Estimated by a model fitted to DFT

{"compound": "α-alumina", "space_group": "R-3c, no. 167", "system": "nickel interstitial adjacent to tin incorporated on the aluminum sublattice (Ni_{i}–Sn_{Al})", "method": "ML-estimated HSE06", "remark": "shallow levels aren't counted", "transition level ε(+/0) measured from the VBM [eV]": 5.67}
{"compound": "α-tin monoxide", "system": "sodium incorporated on the tin sublattice adjacent to indium incorporated on the tin sublattice (NaSn–InSn)", "method": "ML-estimated HSE06", "remark": "shallow levels aren't counted", "transition level ε(0/-) measured from the VBM [eV]": 0.11}
{"compound": "monoclinic HfO2", "space_group": "P21/c", "system": "interstitial Na next to interstitial O", "method": "ML-estimated HSE06", "remark": "shallow levels aren't counted", "transition level ε(+/-) measured from the VBM [eV]": 2.14}
{"compound": "sphalerite (zinc sulfide)", "system": "chlorine interstitial adjacent to strontium incorporated on the zinc sublattice (Cl_{i}–Sr_{Zn})", "method": "ML-estimated HSE06", "remark": "shallow levels aren't counted", "transition level ε(+/0) measured from the VBM [eV]": 1.07}
{"compound": "bixbyite In2O3", "space_group": "Ia-3", "system": "Fe on In's site next to Ta on In's site", "method": "ML-HSE06", "remark": "shallow levels aren't counted", "transition level ε(2+/+) measured from the VBM [eV]": 1.61}
{"compound": "wurtzite gallium nitride", "space_group": "P63mc, no. 186", "system": "cobalt interstitial adjacent to tin incorporated on the gallium sublattice (Co_{i}–Sn_{Ga})", "method": "estimated HSE06", "remark": "shallow levels aren't counted", "transition level ε(+/0) measured from the VBM [eV]": 3.07}
{"compound": "HZO", "space_group": "Pc, no. 7", "system": "oxygen self-interstitial adjacent to a hafnium vacancy defect (O_{i}–Vac_{Hf}), an ordered alloy", "method": "ML-predicted HSE06", "remark": "shallow levels aren't counted", "transition level ε(2+/0) measured from the VBM [eV]": 1.05}
{"compound": "zinc telluride", "space_group": "F-43m, no. 216", "system": "tungsten incorporated on the zinc sublattice adjacent to chlorine incorporated on the tellurium sublattice (WZn–ClTe)", "method": "ML-estimated HSE06", "remark": "shallow levels aren't counted", "transition level ε(+/0) measured from the VBM [eV]": 1.54}
{"compound": "wurtzite BeO", "space_group": "P63mc", "system": "Ti on Be's site next to a vacancy of O", "method": "ML-HSE06", "remark": "shallow levels aren't counted", "transition level ε(3-/4-) measured from the VBM [eV]": 9.09}
{"compound": "BN", "space_group": "F-43m", "system": "Sr on B's site next to interstitial Be", "method": "ML-estimated HSE06", "remark": "shallow levels aren't counted", "transition level ε(2+/+) measured from the VBM [eV]": 0.14}
{"compound": "diamond cubic Si", "space_group": "Fd-3m", "system": "interstitial N next to interstitial Ni", "method": "estimated HSE06", "remark": "shallow levels aren't counted", "transition level ε(+/0) measured from the VBM [eV]": 0.5}
{"compound": "cubic gallium arsenide", "system": "sodium interstitial adjacent to rhenium incorporated on the gallium sublattice (Na_{i}–Re_{Ga})", "method": "surrogate HSE06", "remark": "shallow levels aren't counted", "transition level ε(2+/+) measured from the VBM [eV]": 0.3}
{"compound": "Si2N2O", "space_group": "Cmc21", "system": "S on O's site next to Sc on Si's site", "method": "ML-HSE06", "remark": "shallow levels aren't counted", "transition level ε(3+/2+) measured from the VBM [eV]": 0.61}
{"compound": "B1 magnesium oxide", "system": "scandium incorporated on the magnesium sublattice adjacent to iron incorporated on the magnesium sublattice (ScMg–FeMg)", "method": "ML-predicted HSE06", "remark": "shallow levels aren't counted", "transition level ε(0/-) measured from the VBM [eV]": 6.33}
{"compound": "zircon (ZrSiO4)", "system": "iodine incorporated on the oxygen sublattice adjacent to hafnium incorporated on the silicon sublattice (IO–HfSi)", "method": "ML-estimated HSE06", "remark": "shallow levels aren't counted", "transition level ε(3+/2+) measured from the VBM [eV]": 0.63}
{"compound": "monoclinic gallium oxide", "system": "copper interstitial adjacent to beryllium incorporated on the gallium sublattice (Cu_{i}–Be_{Ga})", "method": "ML-predicted HSE06", "remark": "shallow levels aren't counted", "transition level ε(2+/+) measured from the VBM [eV]": 0.48}